Machine-learning estimates, not calculations

| crystal | method | remark | interfacial work of separation [J/m²] |
|---|---|---|---|
| orthorhombic iridium monosilicide (011) covered by cubic aluminum(100) | ML-r²SCAN+rVV10 | - | 2.64 |
| rhombohedral sodium azide (011̄2) covered by hexagonal scandium diboride (112̄0) | ML-r²SCAN+rVV10 | this method failed a lab check: work of separation | 1.24 |
| cubic rubidium hexachloroplumbate (111) covered by hexagonal tantalum disulfide (0001) | ML-r²SCAN+rVV10 | this method failed a lab check: work of separation | 0.22 |
| Immm Ti3B4(001) on F-43m ZnSe(110) | ML-r²SCAN+rVV10 | this method failed a lab check: work of separation | 1.62 |
| trigonal barium magnesium niobate (0001) covered by cubic iron(100) | ML-r²SCAN+rVV10 | this method failed a lab check: work of separation | 0.96 |
| P4/mmm PdHg(110) on I4/mcm KInTe2(211) | ML-r²SCAN+rVV10 | this method failed a lab check: work of separation | 0.76 |
| Cmmm Ta5B6(010) on Pnma Co2Si(101) | ML-r²SCAN+rVV10 | - | 6.12 |
| tetragonal zirconium trialuminide (001) covered by monoclinic zirconium tritelluride (001) | ML-r²SCAN+rVV10 | - | 1.16 |